# Surrogate-model predictions for known or invented materials

BaRaGe2Se4O16 (I-42d)
functional: ML-r2SCAN
effective mass of electrons: 0.79 m_e

TaCu3 (P4/nmm), (102) surface
functional: ML-r2SCAN
workfunction: 4.52 eV

Sr5Ta4Ge10 (P4/mbm), (201) surface
functional: ML-r2SCAN
workfunction: 3.45 eV

Sr3Th2O7 (I4/mmm), diffusion of interstitial Sr, ion charge: 2, path: the easiest
functional: ML-r2SCAN on a learned potential's paths
migration energy: 0.92 eV

S0.77As0.15Si0.08 glass
functional: ML-r2SCAN+D3
remark: a learned potential made the glass
predicted band gap excluding tail states: 2.37 eV

Y2Cu3In4Al (P-4m2)
functional: ML-r2SCAN
ω_p: 4.86 eV

InGaSb (In fraction 0.4375)/InAs0.375P0.375Sb0.25 heterojunction, pseudomorphic on InAs(110)
functional: ML-HSE06+SOC
remark: this method failed a lab check
conduction band offset E_c(second layer) − E_c(first layer): -0.63 eV

Hf0.91Mg0.09Ox glass
functional: ML-r2SCAN+rVV10
remark: a learned potential made the glass
modulus of elasticity in tension: 151 GPa

Zn3Sb2P4 (P21/c)
functional: ML-r2SCAN
electronic part of the relative permittivity at the r²SCAN level: 13.1

Cu2S (P43212), interstitial H atom
functional: ML-HSE06
remark: further charges may be stable
donor level (+/0) above E_v: 0.62 eV

ZrPd3/4H-SiC(000-1) interface
functional: ML-r2SCAN
interface energy E_int: 1.52 J m⁻²

Na4Be2CdP6 (P-1), P-site O, at the chemical potential limit most favorable to the defect
functional: ML-r2SCAN with HSE06 band edges
remark: further charges may be stable
energy of defect formation with the Fermi level at the gap centre: 2.27 eV

Sc4Zn3Pd (R-3m)
functional: ML-r2SCAN
modulus of rigidity: 45.6 GPa

Te0.6Se0.35Ge0.05 glass
functional: ML-r2SCAN+D3
remark: a learned potential made the glass
energy of formation (E_form): 0.06 eV atom⁻¹

Fm-3m CaS(100) with a Fd-3m NdMg2(100) overlayer
functional: ML-r2SCAN+rVV10 with HSE06 band edges
remark: this method failed a lab check; 4f levels left out
electron Schottky barrier: 0.41 eV

Co3Be/a-HfO2
functional: ML-r2SCAN
remark: a learned potential made the glass
rigid work of separation: 2.59 J m⁻²

K2Cd(SeO4)2·2H2O (P21/c)
functional: ML-r2SCAN
effective mass of electrons: 0.55 m_e

Mo4SbSiC2 (P-6m2)
functional: ML-r2SCAN
ω_p: 4.72 eV

Ba2GaNbO6 (Fm-3m), Nb-site Ti, at the chemical potential limit most favorable to the defect
functional: ML-r2SCAN with HSE06 band edges
remark: further charges may be stable
energy of defect formation with the Fermi level at the gap centre: -0.73 eV

HfV2C3 (P63/mmc), (10-13) surface
functional: an ML model of the study of adsorption in HSE06+D4 (starting from r2SCAN's structures)
adsorption energy E_ads of CO calculated using HSE06 with the D4 dispersion correction: -2.17 eV

In0.125Ga0.875As0.8125P0.1875/Ge heterojunction, pseudomorphic on Al0.6875Ga0.3125P0.625Sb0.375(110)
functional: ML-HSE06+SOC
remark: this method failed a lab check
valence band offset E_v(first layer) − E_v(second layer): -0.65 eV

Na4GeO4 (P-1), O-site F
functional: ML-HSE06
remark: further charges may be stable
donor level (+/0) above E_v: 3.69 eV

Se0.52As0.29Sb0.19 glass
functional: ML-r2SCAN+rVV10
remark: a learned potential made the glass
mass density ρ_m: 4.84 g/cm³

MgPdCu (Amm2)
functional: ML-r2SCAN
predicted E_g: 0.00 eV

Sb2Te3 monolayer on a ZrSiTe electrode
functional: ML-r2SCAN+rVV10 with HSE06 band edges
remark: this method failed a lab check
electron Schottky barrier: 0.39 eV

Mn15Au5N4 (P-3m1)
functional: ML-r2SCAN
bulk modulus B_0: 128 GPa

Ba0.5Pb0.5Ti0.75Ge0.25O3/KTa0.75Nb0.25O3 heterojunction, pseudomorphic on SrTiO3(001)
functional: an ML model of a dielectric-dependent hybrid+SOC
remark: this method failed a lab check
valence band offset E_v(first layer) − E_v(second layer): 1.07 eV

Ga4Cr2O9 (P-3c1), (10-14) surface, from the bulk band edges
functional: ML-HSE06
E_vac − E_VBM: 7.92 eV

amorphous Pb92Si8 oxide
functional: ML-r2SCAN+rVV10
remark: a learned potential made the glass
formation energy relative to the pure elements: -1.43 eV atom⁻¹

amorphous Ba0.7Zn0.3O1 on GaN
functional: ML-r2SCAN with hybrid band edges
remark: a learned potential made the glass; this method failed a lab check
conduction band offset E_c(insulator) − E_c(semiconductor): 0.79 eV

Ba5Al2As6 (Pbam), As vacancy, in the growth that favours it most
functional: ML-r2SCAN with HSE06 band edges
remark: further charges may be stable
energy of defect formation with the Fermi level at the gap centre: 0.80 eV

Cmcm TaB(010)/Im-3m Ra(100) interface, lattice match 3
functional: ML-r2SCAN+rVV10
remark: this method failed a lab check
work of separation: 1.69 J m⁻²